compound, method, remark, n-type Schottky barrier height [eV]
single-layer GaTe on a CuZn(110) electrode, ML-r2SCAN+rVV10 with HSE06 band edges, this method failed a lab check, 0.58
single-layer Sb2Te3 on a Ca2N electrode, ML-r2SCAN+rVV10 with HSE06 band edges, this method failed a lab check, -0.28
single-layer PtTe2 on an IrTe2 electrode, ML-r2SCAN+rVV10 with HSE06 band edges, this method failed a lab check, 0.74
single-layer MoSi2N4 on an Ir(100) electrode, ML-r2SCAN+rVV10 with HSE06 band edges, this method failed a lab check, 1.28